# Learned estimates of DFT results for real and hypothetical materials (not first-principles results)

Formula & Method & Remark & Threshold shift [V] \\
\hline
amorphous SiO$_2$/HfO$_2$ stack with an oxide layer whose cations are 75% cerium and 25% praseodymium & ML-r²SCAN & a learned potential made the glass; this method failed a lab check; the HfO2 is largely crystalline & -0.500 \\
amorphous SiO$_2$/HfO$_2$ stack with an oxide layer whose cations are 75% gallium and 25% vanadium & ML-r²SCAN & a learned potential made the glass; this method failed a lab check; the HfO2 is largely crystalline & 0.076 \\
amorphous SiO$_2$/HfO$_2$ stack with an oxide layer whose cations are 75% boron and 25% gadolinium & ML-r²SCAN & a learned potential made the glass; this method failed a lab check; the HfO2 is largely crystalline & -0.263 \\
amorphous SiO2/HfO2 with an oxide layer of 75% Ga and 25% Li & ML-r²SCAN & a learned potential made the glass; this method failed a lab check; the HfO2 is largely crystalline & -0.296 \\
amorphous SiO$_2$/HfO$_2$ stack with an oxide layer whose cations are 75% dysprosium and 25% strontium & ML-r²SCAN & a learned potential made the glass; this method failed a lab check; the HfO2 is largely crystalline & -0.622 \\
amorphous SiO$_2$/HfO$_2$ stack with an oxide layer whose cations are 75% phosphorus and 25% beryllium & ML-r²SCAN & a learned potential made the glass; this method failed a lab check; the HfO2 is largely crystalline & -0.312 \\
amorphous SiO$_2$/HfO$_2$ stack with an oxide layer whose cations are 75% europium and 25% lanthanum & ML-r²SCAN & a learned potential made the glass; this method failed a lab check; the HfO2 is largely crystalline & -0.465 \\
amorphous SiO$_2$/HfO$_2$ stack with an oxide layer whose cations are 75% beryllium and 25% barium & ML-r²SCAN & a learned potential made the glass; this method failed a lab check; the HfO2 is largely crystalline & -0.417 \\